## Ir2Si/ZnO (10-10) stack
ML-r2SCAN with HSE06 band edges results
remark: this method failed a lab check
φBn: -0.1 eV

## PdCu/diamond (110) stack
ML-r2SCAN with HSE06 band edges results
remark: this method failed a lab check
φBn: 4.0 eV

## Sc3CoC4/β-Ga2O3 (010) stack
ML-r2SCAN with HSE06 band edges results
remark: this method failed a lab check
φBn: 0.1 eV

## Ti2AlC/c-BN (001) stack
ML-r2SCAN with HSE06 band edges results
remark: this method failed a lab check
φBn: 2.4 eV

## PdSn3 on Ge(111)
ML-r2SCAN with HSE06 band edges results
remark: this method failed a lab check
φBn: 0.7 eV

## Nb3Te/Si (111) stack, with segregated Ca
ML-r2SCAN with HSE06 band edges results
remark: this method failed a lab check
φBn: 0.3 eV

## Sc5Sn3/InP (110) stack
ML-r2SCAN with HSE06 band edges results
remark: this method failed a lab check
φBn: 0.2 eV

## PtSn/AlGaAs2 (110) stack
ML-r2SCAN with HSE06 band edges results
remark: this method failed a lab check
φBn: 1.0 eV

## Hf5Si3 on BP(110)
ML-r2SCAN with HSE06 band edges results
remark: this method failed a lab check
φBn: 1.2 eV

## BaSi/CdZnTe2 (001) stack
ML-r2SCAN with HSE06 band edges results
remark: this method failed a lab check
φBn: 0.1 eV

## MoNi3/ZnO (000-1) stack
ML-r2SCAN with HSE06 band edges results
remark: this method failed a lab check
φBn: 0.2 eV

## VRh/6H-SiC (0001) stack
ML-r2SCAN with HSE06 band edges results
remark: this method failed a lab check
φBn: 1.1 eV

## Ag3Sn on GaN(10-10)
ML-r2SCAN with HSE06 band edges results
remark: this method failed a lab check
φBn: 1.2 eV

## Ti3Sb/β-Ga2O3 (001) stack
ML-r2SCAN with HSE06 band edges results
remark: this method failed a lab check
φBn: -0.2 eV

## CrB on InAlP2(001)
ML-r2SCAN with HSE06 band edges results
remark: this method failed a lab check
φBn: 1.1 eV

## NiSi2/3C-SiC (110) stack
ML-r2SCAN with HSE06 band edges results
remark: this method failed a lab check
φBn: 0.5 eV

## RhAs/Si (100) stack, with segregated Y
ML-r2SCAN with HSE06 band edges results
remark: this method failed a lab check
φBn: 0.4 eV

## LaGa2/Ge (111) stack
ML-r2SCAN with HSE06 band edges results
remark: this method failed a lab check
φBn: 0.4 eV

## ZrNi2Ga/Si (100) stack
ML-r2SCAN with HSE06 band edges results
remark: this method failed a lab check
φBn: 0.3 eV

## TiPt3/Ga2AsP (110) stack
ML-r2SCAN with HSE06 band edges results
remark: this method failed a lab check
φBn: 1.0 eV

## CrP2/GaP (100) stack
ML-r2SCAN with HSE06 band edges results
remark: this method failed a lab check
φBn: 1.3 eV

## RuSb/6H-SiC (000-1) stack
ML-r2SCAN with HSE06 band edges results
remark: this method failed a lab check
φBn: 1.3 eV

## NbCrN on H-terminated diamond(111)
ML-r2SCAN with HSE06 band edges results
remark: this method failed a lab check
φBn: 4.4 eV

## Zr3Cu4Si2/diamond (100) stack
ML-r2SCAN with HSE06 band edges results
remark: this method failed a lab check
φBn: 3.9 eV